# Values estimated by a neural network for known or invented materials (not first-principles results)

Calculations on the interface of Y₀.₅La₀.₅ScO₃ with Ag₀.₅Na₀.₅TaO₃ grown on Na₀.₅Ag₀.₅TaO₃(001) with an ML model of a dielectric-dependent hybrid with spin–orbit coupling (remark: this method failed a lab check) yield an electron barrier from the first layer into the second of -2.43 eV.
Calculations on cubic Pt(100) on orthorhombic Sr₂Si(001) with ML-r²SCAN+rVV10 (remark: this method failed a lab check) yield a work of separation of 3.40 J/m².
With ML-r²SCAN with HSE06 band edges, we obtain for ScGa2 on Ge(111) (remark: this method failed a lab check) an electron barrier of 0.36 eV.
Calculations on paired Zn-on-Li and Li-on-Zn antisites in Ta₄LiZn₃ [Pmmm, #47] (charge: 0) with ML-r2SCAN yield an energy to exchange two nearby atoms of 0.00 eV.